Calculated results with some random noise added

{"formula": "Si (silicon)", "case": "N_Si-Niᵢ pair", "xc": "approximate DFT-HSE06", "remark": "the host may rearrange around N_Si–Ni_i(0)", "complex binding energy for N_Si[0] + Niᵢ[0] → (N_Si-Niᵢ)[0] (positive means attraction) [eV]": 0.24}
{"formula": "HfO2", "sg": "Pca21", "case": "Y on Hf's site next to Zr on Hf's site", "xc": "approximate DFT-HSE06", "remark": "the host may rearrange around Y_Hf(+1)", "complex binding energy for Y_Hf[+] + Zr_Hf[0] → (Y_Hf-Zr_Hf)[+] (positive means attraction) [eV]": 0.48}